SrMnOS (P63mc) | ML-r²SCAN | valence-band hole effective mass: 6.9 m0
SnS<sub>2</sub> (P-3m1), substitutional Cl impurity at the S site (Cl<sub>S</sub>) | ML-HSE (remark: further charges may be stable) | (+1/0) charge transition level above the VBM: 2.20 eV